# Neural-network predictions for known or invented materials (not simulated directly)

ML-r2SCAN+rVV10 gives Ag₂GeS₂ (C2/m, #12) (remark: without LO-TO splitting) a top zone-centre optical mode of 368 cm^-1.

ML-r2SCAN meta-GGA predicts that the CaMn₃O₄ (321) surface (Pm3̄n, #223) has a CO adsorption energy (r2SCAN) of -0.90 eV.

ML-r2SCAN meta-GGA gives a pair of La_Te and Te_La antisite defects in La₃Te₂S (C2/m, #12) (charge: 0) an energy required to interchange two atoms on nearby lattice sites of 6.12 eV.

ML-r2SCAN+rVV10 predicts that amorphous Si₀.₈₉Bi₀.₀₇Sn₀.₀₄O₁.₉₆₅ (remark: a learned potential made the glass) has a Young's modulus of 63 GPa.

ML-r2SCAN meta-GGA gives Na₂CdO₂ (P3̄m1, #164) an isotopically pure average lattice thermal conductivity at 300 K (r2SCAN, BTE) of 4.2 W/(m K).

ML-HSE06 hybrid DFT predicts that Bi₁₂ZnO₂₀ (P4₁32, #213) has a predicted VBM–CBM gap of 0.33 eV.

ML-r2SCAN meta-GGA gives a neutral V vacancy in VZn5FeCo4 (P-3m1) (V-rich) a defect formation energy of 1.47 eV.

ML-r2SCAN meta-GGA gives CsWSbO₆ (Ima2, #46) a predicted VBM–CBM gap of 3.40 eV.